# Predictions of a model fitted to DFT for materials that may not exist

[an ML model of a dielectric-dependent hybrid + SOC] β-(Al0.25Ga0.75)2O3–β-(Al0.625Ga0.375)2O3 heterointerface grown on β-Ga2O3(−201) (remark: this method failed a lab check): VBM of β-Al0.5Ga1.5O3 relative to β-Al1.25Ga0.75O3 = 0.25 eV